Estimates, from a fitted model

# ML-estimated highest phonon frequency [cm⁻¹]; ML-estimated formation energy [eV/atom]; ML-estimated bulk modulus [gigapascals]
Zr3CuH2N4: 1322 -1.20 163
MgGa2Se3.3Te0.7: 309 -0.92 39.5
TaDy3S7: 411 -1.94 78
Mg3PdO8Bi2: 675 -1.91 109
AgRe0.99W0.01O4: 947 -1.27 46.4
CoTi2S10As2: 456 -0.67 29.5
FeBi2S4 (Fd-3m): 316 -0.41 45.0
Cs2KMnC6O6: 1927 -1.18 35.2
AuRb2SO4F3: 1145 -1.78 18.2
GaO8Sr4Ta: 754 -3.12 125
FeLiS2: 412 -0.92 45.2
CuCsSe2O8: 969 -1.05 24.9
ReLi5As4: 411 -0.51 37.5
PdBeO2: 848 -1.78 179
Nd0.7Gd0.3SF: 366 -3.25 100
CaSrSi2O6: 1080 -3.41 95
Fe1.78Ti1.22O4 (Fd-3m): 669 -2.35 153
FeSi3Pb2O9: 1110 -2.42 82
Ba0.52K0.48O2: 968 -1.67 40.5
YKO2: 468 -3.09 85
K0.7Cs0.3O1.87: 1143 -0.99 22.2
TiNaNO (I4/mcm, #140): 839 -2.00 96
ZrCO3: 1376 -2.60 119
ZnPb3P2O9: 1092 -2.00 64